Approximate values: calculated results with some random noise added.

Estimated segregation energy from bulk Ge for interstitial copper at the interface of germanium grown on (110)-oriented silicon (incorporated dose: 0.8x10^14 at/cm2) (remark: another sort of site lies lower) (approximate r2SCAN meta-GGA): about -0.42 eV.
For a system consisting of gallium sitting on aluminum or indium sites where the In0.5Al0.5As layer meets the underlying InP(001) (incorporated dose: 1.43x10^14 at/cm2), the approximate r2SCAN meta-GGA segregation energy E_seg from the In0.5Al0.5As interior is -0.1 eV.
Using approximate HSE06 hybrid DFT, we find that the binding energy of the complex (> 0 is attractive) for As(B)^{+1} + V(B)^{-2} → (As(B)–V(B))^{-1} for the vacancy-As pair (VB–AsB) in cubic BAs is 1.97 eV.
For V(Ga)-mediated Ca(Ga) diffusion in GaP (-4 charge state) (remark: The guest and the vacancy have formal charges of one sign, so they may repel, and be kept together only by the definition; The r2SCAN search in 216 sites also met a path whose top is at only about 1.9 eV), approximate HSE06 hybrid DFT gives the barrier to long-range migration in three dimensions as about 2.5 eV.
The p-SBH for a ScRh3/Si(111) Schottky junction (remark: this method failed its lab check), according to approximate r²SCAN with HSE06 band edges, is about 0.66 eV.
For the C-Al pair (CO–AlSi) in low quartz (SiO2) (remark: Al_Si–C_O(-3) has rearranged away from the named sites; Al_Si–C_O(-3) may not be converged), the approximate PBE0 binding energy of the complex (> 0 is attractive) for Al(Si)^{-1} + C(O)^{-2} → (Al(Si)–C(O))^{-3} is -1.5 eV.
